| formula | space group | theory | result |
|---|---|---|---|
| NaHoTe2 | R-3m, No. 166 | ML-r2SCAN+rVV10 | C13 19 GPa |
| Sr2Ir7SiB3 | I-4m2 | ML-DFT-r2SCAN | elastic modulus (E) 238 GPa |
| NiIrAu2 | P4mm, No. 99 | ML-DFT-r2SCAN | solar absorptance αs (opaque) 27.2 % |
| HfMg | Cmcm, No. 63 | ML-DFT-r2SCAN | vibrational free energy at 1000 K -411 meV per atom |
| La5MgS8 | I-4, No. 82 | ML-DFT-r2SCAN | daylight transmittance of a 10 nm film 79.6 % |
| HfVNi10B10 | R-3, No. 148 | ML-DFT-r2SCAN | lowest plasmon excitation energy 21.1 eV |
| ZnGa2SiN4 | I-42m, No. 121 | ML-DFT-r2SCAN | effective mass of the hole polaron 1.26 mₑ |
| C7H12AgNO3S | C2 | ML-r2SCAN+rVV10 | estimated minimum direct energy gap 3.74 eV |
| KTeO2 | C2/m, No. 12 | ML-r2SCAN+U and HSE06 | highest polar longitudinal optical phonon frequency 713 cm^-1 |
| Ba2Pd4Sn3 | Cmce, No. 64 | ML-DFT-r2SCAN | plasmonic quality factor −ε1/ε2 at 633 nm 0.33 |
| TmCuAs | Pnma | ML-DFT-r2SCAN | TD 312 K |
| Au2Zn2Sn | Cmc21, No. 36 | ML-DFT-r2SCAN | estimated fundamental gap including spin–orbit effects 0.00 eV |
| LaZn4Si | Cmmm, No. 65 | ML-DFT-r2SCAN | σ_abs/V for a small spherical nanoparticle in water at λ = 400–700 nm 11.9 μm²/μm³ |
| Ag2HgSiO2S2 | C2, No. 5 | ML-DFT-r2SCAN | maximum effective transverse piezoelectric coefficient e31,f 0.81 C/m² |
| Sc2Zn3In4N7 | P-6c2 | ML-DFT-r2SCAN | hydrostatic bulk modulus 130 GPa |
| Sr2NiO4 | Fd-3m, No. 227 | ML-DFT-r2SCAN | paramagnetic Curie–Weiss temperature 111 K |